Rough figures, taken from calculations and perturbed at random

crystal, case, theory, transition level above valence band (-2/-3) [eV]
ferroelectric orthorhombic HfO2, nearest-neighbour pair of one Ti atom in place of a host Hf atom and Sc on the Hf sublattice, approximate HSE06, 5.61